Al2BaO4 [P-31m] / ML-HSEsol / estimated smallest direct gap: 5.73 eV
AlCOSc [P6_3mc], substitutional silicon on the aluminum site, at the allowed chemical potentials that minimize its formation energy / ML-r²SCAN with HSE06 band edges (remark: further charges may be stable) / defect formation energy of the 0 charge state for E_F at the valence band edge: 1.16 eV